A fitted model's guesses for materials that may not exist (not simulated directly)

Q: What does ML-r²SCAN give for BaIrIn2 (Cmcm, orthorhombic)?
A: The predicted SOC-corrected band gap is 0.00 eV.

Q: What does ML-HSE06 give for NbReO6 (P1, triclinic)?
A: The predicted SOC-corrected band gap is 3.13 eV.